Estimates, from a fitted model

ML-estimated Debye θ [kelvin]:
Ag₀.₉₆Lu₀.₀₄ | 225
Ta₀.₇₁Zr₀.₂₉C | 623
Pd₂NdSi | 235
Cu₂SrP₂ | 337
CrFeP2 | 584
SnPr₂ | 208
AuCdMg | 202
CeC6O6 | 308